Estimated by a model fitted to DFT

Calculations on the Mn_Hf-W_Hf pair in polar orthorhombic HfO2 with ML-estimated HSE06 yield a Fermi-level-dependent binding energy at mid-gap of 0.82 eV.

Calculations on S on O's site next to Te on O's site in alpha-quartz SiO2 (P3221) with ML-predicted HSE06 yield a binding energy (Fermi level at the valence band's top) of 0.41 eV.

Calculations on the Ga_Si-H_C complex in 4H-SiC with surrogate HSE06 yield a neutral binding energy of 1.9 eV.

With surrogate HSE06, we obtain for Al on Zr's site next to Si on Zr's site in monoclinic ZrO2 (P21/c) a binding energy for all-neutral constituents of 0.79 eV.